Estimates for ideal, clean interfaces

rhombohedral YOF(0001) on cubic BAs(111)B was studied in ML-r2SCAN+rVV10, where its work of separation (WoS) equals 0.38 J/m².
Within ML-r2SCAN+rVV10, monoclinic TaSe$_3$(10$\bar{1}$) on tetragonal Ti$_2$N(110) is found to have a work of separation (WoS) of 3.27 J/m².
Within ML-r2SCAN+rVV10, hexagonal SrAg$_5$(0001) on tetragonal HfH$_2$(101) is found to have a work of separation (WoS) of 1.86 J/m².
Within ML-r2SCAN+rVV10, fluorite-type NiSi$_2$(111) on hexagonal YGa$_2$(0001) is found to have a work of separation (WoS) of 2.76 J/m².